Estimated by a model fitted to DFT

With estimated r2SCAN+rVV10, we obtain for the ZrGe(001) (Pnma)/TlErS2(0001) (R-3m) interface (remark: this method failed a lab check: work of separation) a work of separation of 0.94 J/m².
With estimated r2SCAN+rVV10, we obtain for Pm-3m VRh3(100) on Fm-3m Rh2P(110) a work of separation of 4.62 J/m².
Calculations on the Sc5Si3(0001) (P6_3/mcm)/Zr5Si3(0001) (P6_3/mcm) interface with estimated r2SCAN+rVV10 yield a work of separation of 3.75 J/m².
With estimated r2SCAN+rVV10, we obtain for the CoGe2(201) (Cmce)/VB2(10-11) (P6/mmm) interface a work of separation of 2.8 J/m².